Estimates for ideal, clean interfaces

film of orthorhombic Bi2MoO6(100) on cubic sodium chloride (100) by surrogate r²SCAN+rVV10 -> work of separation W_sep 0.5 J m⁻²
film of L12 TmIn3(110) on MgCu2-type YNi2(110) by surrogate r²SCAN+rVV10 -> work of separation W_sep 2.9 J m⁻²